Neural-network predictions for known or invented materials (not first-principles results).

| crystal | symmetry | case | functional | remark | result |
|---|---|---|---|---|---|
| CrTi3O3N3 | R3 | - | ML-r²SCANh | - | formation energy -2.3 eV atom⁻¹ |
| a-Mg0.37Zr0.28Hf0.23Ti0.12O1.63 | - | - | ML-r²SCAN with HSE06's shift | a learned potential made the glass; this method failed a lab check | predicted Tauc optical gap 4.6 eV |
| junction between InAs and In0.625Al0.0625Ga0.3125As on Al0.5Ga0.5Sb(001) | - | - | ML-HSE06+SOC | this method failed a lab check | ΔE_v (InAs relative to In0.625Al0.0625Ga0.3125As) -0.1 eV |
| cubic perovskite lanthanum gallium oxide | - | neutral vacancy on the La sublattice, La-rich | ML-DFT (r2SCAN) | - | E_f 13.2 eV |
| P4/nmm Bi2OS2(001) on R-3m Ba3As2O8(01-15) | - | - | ML-r²SCAN+rVV10 with HSE06 band edges | - | ΔE_v (Bi2OS2 relative to Ba3As2O8) 2.7 eV |
| monoclinic caesium lithium sulphate | - | - | ML-DFT (r2SCAN) | - | ε_s 6.0 |
| amorphous Ga46Ti42Hf12 oxide | - | - | ML-r²SCAN+rVV10 | a learned potential made the glass | mass density (ρ) 5.2 g cm⁻³ |
| AlNbHf4Ba9O21 | P2_1/c | Ba diffusing interstitially, ion charge: 2, path: the easiest | ML-r²SCAN on a learned potential's paths | - | activation energy for migration 0.6 eV |
| amorphous Sb58Mg42 oxynitride with 27% N | - | - | an ML model of a learned potential | - | mass density (ρ) 4.5 g cm⁻³ |
| AuAg3Ga2In3Zn | Pmmn | - | ML-DFT (r2SCAN) | - | bulk elastic modulus 76 GPa |
| amorphous Sb90Y10 oxide | - | - | ML-hybrid DFT (HSE06) | a learned potential made the glass | predicted gap with tail states 3.5 eV |
| BiOI monolayer/In(001) interface | - | - | ML-r²SCAN+rVV10 with HSE06 band edges | this method failed a lab check | n-type Schottky barrier -0.4 eV |
| a-Ti0.55Te0.25Nb0.2O2.1 | - | - | ML-r²SCAN+rVV10 | a learned potential made the glass | modulus of elasticity 82 GPa |
| Cd3TeSe2 | Cc | vacancy on the Te sublattice | ML-DD-RSH-CAM | further charges may be stable | (0/1−) level relative to the valence band maximum 2.0 eV |
| amorphous Bi27As7Sb7Te59 | - | - | ML-r²SCAN+rVV10 | a learned potential made the glass | modulus of elasticity 22 GPa |
| a-Pr0.6Zr0.4S1.7 deposited on Si | - | - | ML-r²SCAN with hybrid band edges | a learned potential made the glass; this method failed a lab check; 4f levels left out | electron injection barrier 1.0 eV |
| Mg6PdSc | C2/m | - | ML-DFT (r2SCAN) | - | G-modulus 24 GPa |
| Sn2Al9Ta3Y6Sr6O40 | Pca2_1 | - | ML-DFT (r2SCAN) | without LO-TO splitting | maximum zone-center phonon frequency (no LO-TO splitting) 881 cm⁻¹ |
| amorphous Ag17Sn83 alloy | - | - | ML-r²SCAN+rVV10 | a learned potential made the glass | modulus of elasticity 44 GPa |
| C12H11NO4 | P-1 | neutral O vacancy, O-rich | ML-DFT (r2SCAN) | - | E_f 1.9 eV |
| a-Al0.38Hf0.32Nb0.16Si0.14O1.89 | - | - | ML-r²SCAN+rVV10 | a learned potential made the glass | mass density (ρ) 5.5 g cm⁻³ |
| platinum digermanide (PtGe2) | P4/mbm | (111) slab | ML-DFT (r2SCAN) | - | r²SCAN adsorption energy of O 0.3 eV |
| PdSnCu3V6Hf3 | Pm-3 | - | ML-DFT (r2SCAN) | - | plasma frequency 1.7 eV |
| Sn8NiCu3La8 | P-4 | - | ML-DFT (r2SCAN) | - | formation energy -0.7 eV atom⁻¹ |